# Properties predicted by machine learning

[an ML model of a learned potential] melt-quenched amorphous GaAsTeSe (atomic ratio Ga:As:Te:Se = 8:13:27:52): density (d) = 4.80 g/cm3
[ML-r2SCAN] AgGa2Sn5Y2 (Cmmm, no. 65): G = 27.9 GPa